Neural-network predictions for known or invented materials (not calculations).

the calcium titanate–barium titanate heterointerface on a (001) LaAlO3 substrate was studied in an ML model of a dielectric-dependent hybrid + SOC (remark: this method failed a lab check), where its hole barrier from the first layer into the second equals -0.4 eV. The Cu_Sr + Sr_Cu antisite pair in Cu3Sr in Pmmn, orthorhombic (charge: 0) was studied in ML-r²SCAN, where its energy to exchange two nearby atoms equals 2.7 eV. Within ML-r²SCAN+rVV10, a titanium nitride (001) coating on B-terminated aluminium diboride-type scandium diboride (11−21) (remark: this method failed a lab check) is found to have a work of separation of 2.4 J/m². Within ML-RPBE, the (100) face of HfCoRhIn in F-43m, cubic is found to have an adsorption energy of O by RPBE of -1.5 eV. GaAs0.375Sb0.625/In0.25Al0.75As on Al0.1875Ga0.8125Sb(001) was studied in ML-HSE06 + SOC (remark: this method failed a lab check), where its hole barrier from the first layer into the second equals 0.6 eV. amorphous aluminum-selenium-sulfur (4 at.% Al, 60 at.% Se and 36 at.% S) was studied in ML-r²SCAN+rVV10 (remark: a learned potential made the glass), where its Young's modulus equals 11 GPa. ScPt7 in Fm-3m, cubic was studied in ML-r²SCAN, where its shear modulus equals 74 GPa. Within ML-r²SCAN+rVV10, amorphous Zr-Ti-Te-La-O (cation ratio Zr:Ti:Te:La = 29:28:23:20) (remark: a learned potential made the glass) is found to have a density of 5.2 g/cm³. Within ML-r²SCAN+rVV10, a neutral tin vacancy in CuScSnS3 in P2_1/m, monoclinic (Sn-rich) is found to have a formation energy of 1.0 eV. The (20-1) face of ScSn2CN in C2/m, monoclinic was studied in ML-RPBE, where its adsorption energy of H by RPBE equals 0.2 eV. Within ML-r²SCAN+rVV10, amorphous (Y0.81Ga0.19)2O3 (remark: a learned potential made the glass) is found to have a Young's modulus of 111 GPa. LiBeZn3P3 in Cmcm, orthorhombic was studied in ML-r²SCAN, where its hole mass equals 0.5 m_e.